Wherever a method is named below, the value is a machine-learned estimate of what it would give, not a calculation or measurement. Some random noise has been added.

System: one Cu atom in an interstitial position in the first coordination shell of interstitial Nb in Si2N2O (Cmc21) (remark: all defects neutral); functional: ML-predicted HSE06; pairwise binding energy: 1.4 eV.
The value we adopt for the ML-predicted r2SCAN segregation energy per atom (most stable interface position minus a position inside the semiconductor) of an interstitial Ta atom at the plane of contact between LaGe and Si(111) (remark: an idealized interface) is about -1.6 eV.
For the defect in Si (Fd-3m) made by adding the Cl_i defect to a single Sn4V defect, ML-predicted HSE06 gives the trapping energy (energy released when the neutral cluster binds one more neutral interstitial) as 1.5 eV.
ML-predicted HSE06 | the nearest-neighbour pair of the Mn adatom and a single Ni adatom in monolayer WS2 | pair dissociation energy (energy needed to split the neutral pair into isolated neutral defects) | about 1.7 eV
Within the ML-predicted HSE06 approximation, the binding energy (cost of moving the two defects far apart, all species neutral) for one Br atom in place of a host S atom as a nearest neighbour of an extra W atom between lattice sites in bulk 2H-WS2 takes the value -0.2 eV.
For Ag(111) on VSi2(11-21) (C40 structure) with H at an areal density of 7.6 nm^-2 where the two meet (remark: this method has passed no lab check, and failed one on pairs that react), we find the ML-predicted r2SCAN+rVV10 relaxed work of separation (impurity left on the energetically preferred surface) to be 1.7 J/m².
In ML-predicted r2SCAN, the segregation energy (best interface site versus semiconductor bulk, negative values favour pile-up) associated with Sn at a site normally held by Si at the Si(110) face beneath a layer of HfZn2 (remark: an idealized interface) is -0.7 eV.
